A fitted model's guesses for known or invented materials (not calculations):

Q: What does ML-r²SCAN give for amorphous SiO2/HfO2 with an oxide layer of 75% Ta and 25% La (remark: a learned potential made the glass; this method failed a lab check; the HfO2 is largely crystalline)?
A: The threshold shift is -0.26 V.

Q: What does ML-r²SCAN give for Ti₆SbPt₂ (Imma)?
A: The resistivity at 300 K is 112 μΩ cm.

Q: What does ML-r²SCAN give for VNi3 on AlGaSb2(001)?
A: The interface energy is 0.7 J/m².

Q: What does ML-r2SCAN+rVV10 give for the (001) surface of La12GaSbP4S6 (C2/m)?
A: The work function is 3.1 eV.

Task: estimate the ML-r²SCAN result for a neutral Se vacancy in Al2CdHgP2Se2 (R3m) (Se-rich).
Answer: formation energy 1.7 eV

Q: What does ML-HSE give for a Nᵢ center in Sn₃Y₂N₆ (C2/m) (remark: further charges may be stable)?
A: The transition level above valence band (0/-1) is 1.8 eV.

Task: estimate the ML-r²SCAN result for a-Zr₀.₉La₀.₁O₁.₃N₀.₄₃ (remark: a learned potential made the glass).
Answer: static dielectric constant 27

Q: What does ML-r²SCAN give for Ca₂Sn (dicalcium stannide) (Pnma) (temperature: 300 K)?
A: The isotopically pure lattice thermal conductivity is 1.6 W/(m K).